| formula | symmetry | functional | highest plasma frequency [eV] |
|---|---|---|---|
| Ca-Pd-Ag compound CaPd2Ag4 | P42/mnm | ML-r2SCAN | 5.5 |
| As3GeN4Sr12 | P4/mmm | ML-r2SCAN | 1.5 |
| Dy-Mg-Zr-Cu compound Dy2Mg15Zr6Cu12 | Cmmm | ML-r2SCAN | 3.5 |
| Ca2TaTe4 | P2/m | ML-r²SCAN+rVV10 | 2.7 |
| MnNiIn2 | P4/mmm | ML-r2SCAN | 5.6 |
| Cu4Ir5Pt5TaTi7 | Cmmm | ML-r2SCAN | 3.7 |
| V14CrCu | P4/mmm | ML-r2SCAN | 5.2 |
| Mg8B2Ir | C2/m | ML-r2SCAN | 4.7 |